ML estimates for real and hypothetical materials (not simulated directly).

Within ML-r²SCAN with HSE06's shift, glassy Al0.89Zr0.11O0.62N0.62 (remark: a learned potential made the glass; this method failed a lab check) is found to have a predicted Tauc gap of 3.94 eV.
Within ML-r²SCAN with HSE06's shift, amorphous Bi56Fe44 oxynitride with 22% N (remark: a learned potential made the glass; this method failed a lab check) is found to have a predicted Tauc gap of 2.76 eV.